Crystal & Space group & System & Method & Remark & Result \\
\hline
ordered La$_{2}$Si$_{0.5}$Sn$_{0.5}$Sb$_{3}$ & C2/c, No. 15 & - & ML-DFT-HSE06 & - & estimated band gap 0.06 eV \\
Ba4CaPt2N6 & Fddd & - & ML-DFT-r2SCAN & without LO-TO splitting & maximum zone-center phonon frequency (no LO-TO splitting) 783 cm⁻¹ \\
UTi11B24As2 & Cmmm & - & ML-DFT-r2SCAN & - & estimated band gap 0.00 eV \\
Ti$_3$Bi/HfO$_2$ & - & - & ML-DFT-r2SCAN & a learned potential made the glass; this method failed a lab check & effective metal work function 3.53 eV \\
maleevite (BaSi$_2$B$_2$O$_8$) & - & - & ML-DFT-HSE06 & - & high-frequency dielectric constant 2.69 \\
interface of PbHf$_{0.5}$Ge$_{0.5}$O$_3$ with BaSnO$_3$, (001) orientation, at the in-plane lattice constant of BaTiO$_3$ & - & - & an ML model of a dielectric-dependent hybrid with spin–orbit coupling & this method failed a lab check & VBO (PbHf$_{0.5}$Ge$_{0.5}$O$_3$ − BaSnO$_3$) 1.37 eV \\
CaZnO$_2$ & R$\bar{3}$m, no. 166 & (01$\bar{1}$5) slab & ML-DFT-r2SCAN & - & γ$_{surf}$ 0.70 J/m² \\
Zn$_4$ZrO$_6$ & R3, no. 146 & - & ML-DFT-HSE06 & - & estimated band gap 3.69 eV \\
tetragonal Ni$_2$B(211)/rhombohedral AlF$_3$(01$\bar{1}$2) contact & - & - & ML-r2SCAN+rVV10 with HSE06 band edges & this method failed a lab check & φ$_{Bn}$ 2.94 eV \\
Nowotny–Juza LiZnN & - & $\mathrm{N_{i}}$ & ML-r2SCAN with HSE06 band edges & further charges may be stable & charge-state transition level (0/+1) referenced to the VBM 1.31 eV \\
a-Si–La–O–N (29.3 at.% Si, 7.3 at.% La, 50.7 at.% O and 12.7 at.% N) & - & - & ML-r2SCAN with HSE06's shift & a learned potential made the glass; this method failed a lab check & estimated Tauc optical gap 5.44 eV \\
Be$_2$InNbN$_4$ & I$\bar{4}$2m, no. 121 & (102) slab & ML-r2SCAN+rVV10 & - & ionisation energy 5.04 eV \\
cubic PbS(100)/rhombohedral Al$_2$O$_3$(01$\bar{1}$2) heterointerface, coincidence cell 2 & - & - & ML-r2SCAN+rVV10 with HSE06 band edges & - & VBO (PbS − Al$_2$O$_3$) 3.30 eV \\
Zn$_3$V$_2$O$_8$ & R$\bar{3}$m, no. 166 & $\mathrm{Vac_{O}}$[0], O-rich & ML-DFT-r2SCAN & - & E$_f$ 4.58 eV \\
monolayer GaTe in contact with CoSi$_2$(111) & - & - & ML-r2SCAN+rVV10 with HSE06 band edges & this method failed a lab check & φ$_{Bn}$ 1.27 eV \\
Sr$_2$SiO$_4$ & P2$_1$/c, no. 14 & $\mathrm{V_{Sr}}$ migration, ion charge: 2, path: the easiest & ML-HSE06 on a learned potential's paths & - & migration barrier 1.76 eV \\
SiCl$_3$ & C2/c, no. 15 & - & ML-DFT-HSE06 & - & estimated band gap 6.06 eV \\
CaLaNb$_2$O$_3$N$_3$ & Pmc2$_1$, no. 26 & (100) slab & ML-DFT-r2SCAN & - & ionisation energy 3.84 eV \\
Sc$_4$Hf$_2$C$_5$ & C2/m, no. 12 & - & ML-DFT-r2SCAN & - & ΔH$_f$ -0.75 eV atom⁻¹ \\
RbInUSe3 & Cmcm & at 300 K & ML-r2SCAN+rVV10 & - & lattice thermal conductivity without isotope scattering 1.07 W m-1 K-1 \\
Ti$_5$C$_4$N & R$\bar{3}$m, no. 166 & - & ML-r2SCAN+rVV10 & - & estimated band gap 0.00 eV \\
AmInO$_3$ & R3, no. 146 & - & ML-r2SCAN, quasi-harmonic to first order & - & α$_V$/3 at 300 K (r2SCAN) 7.5 ×10⁻⁶ K⁻¹ \\
Zn$_4$P$_6$N$_{12}$Te & I$\bar{4}$3m, no. 217 & at 300 K & ML-DFT-r2SCAN & - & lattice thermal conductivity without isotope scattering 23.0 W m-1 K-1 \\
YCu$_3$Te$_3$ & Pnnm, no. 58 & $\mathrm{Bi_{Te}}$ & ML-DD-RSH-CAM & further charges may be stable & charge-state transition level (0/+1) referenced to the VBM 0.01 eV \\
ScTiRh$_4$Al$_2$ & P4/mmm, no. 123 & - & ML-DFT-r2SCAN & - & plasma energy 3.52 eV \\
trigonal SiO$_2$(10$\bar{1}$0)/monoclinic GdNbO$_4$(010) heterointerface & - & - & ML-r2SCAN+rVV10 with HSE06 band edges & 4f levels left out & VBO (SiO$_2$ − GdNbO$_4$) -0.43 eV \\
a-GeAsTeSe (atomic ratio Ge:As:Te:Se = 17:10:17:56) & - & - & ML-r2SCAN+D3 & a learned potential made the glass & estimated E$_g$ excluding tail states 1.53 eV \\
orthorhombic GeSe(100)/hexagonal Nd$_2$O$_3$(0001) heterointerface & - & - & ML-r2SCAN+rVV10 with HSE06 band edges & 4f levels left out & VBO (GeSe − Nd$_2$O$_3$) 2.36 eV \\
Ag$_2$GeO$_3$ & P2$_1$2$_1$2$_1$, no. 19 & $\mathrm{Cl_{O}}$ & ML-DFT-HSE06 & further charges may be stable & charge-state transition level (0/+1) referenced to the VBM 1.22 eV \\
interface of AlAsP (P fraction 0.3125) with In$_{0.25}$Al$_{0.25}$Ga$_{0.5}$P$_{0.5625}$Sb$_{0.4375}$, (001) orientation, at the in-plane lattice constant of GaAs & - & - & ML-HSE06 with spin–orbit coupling & this method failed a lab check & VBO (AlAs$_{0.6875}$P$_{0.3125}$ − In$_{0.25}$Al$_{0.25}$Ga$_{0.5}$P$_{0.5625}$Sb$_{0.4375}$) -1.03 eV \\
LaSi3Sb5 & Pnma & - & ML-r2SCAN+rVV10 & - & estimated band gap 0.00 eV \\
LuNbO$_4$ & P$\bar{1}$, no. 2 & (001) slab & ML-DFT-r2SCAN & - & ionisation energy 7.54 eV \\